{"formula": "YH15C16O12", "sg": "P-1", "xc": "ML-r2SCAN+rVV10", "estimated band gap [eV]": 3.06}
{"formula": "Li2Ca6Mg3HfS12", "sg": "C2/m", "xc": "ML-r2SCAN meta-GGA", "estimated band gap [eV]": 2.53}
{"formula": "KCa4Hg2GaBr16", "sg": "P3m1", "xc": "ML-r2SCAN+rVV10", "estimated band gap [eV]": 2.10}
{"formula": "Sr3Sn2O7", "sg": "Cmmm", "xc": "ML-r2SCAN+rVV10", "estimated band gap [eV]": 2.95}
{"formula": "Sr2ScPd4Sn3", "sg": "P-4m2", "xc": "ML-r2SCAN meta-GGA", "estimated band gap [eV]": 0.00}
{"formula": "NaLa2Ga2Ge2N2", "sg": "R-3m", "xc": "ML-r2SCAN+rVV10", "estimated band gap [eV]": 0.00}
{"formula": "Ti4Ru5Sn", "sg": "P4/mmm", "xc": "ML-r2SCAN meta-GGA", "estimated band gap [eV]": 0.00}
{"formula": "Na5NpS5", "sg": "C2/m", "xc": "ML-r2SCAN+rVV10", "estimated band gap [eV]": 0.75}